Calculated results with some random noise added

Calculations on interstitial vanadium diffusion in HfO$_2$ in Pca2$_1$, No. 29 (polar orthorhombic, +5 charge state) with approximate r²SCAN yield a ΔE$_m$ ([0 0 1] direction) of 1.7 eV. Calculations on a Ti-for-Hf substitution neighboring an Al-for-Zr substitution in ordered Hf$_{0.5}$Zr$_{0.5}$O$_2$ in Pc, No. 7 (an ordered alloy) with approximate HSE (remark: the host may rearrange around Al_Zr–Ti_Hf(+1); the host may rearrange around Al_Zr–Ti_Hf(+2)) yield a (2+/+) level's depth below the conduction band minimum of 5.37 eV.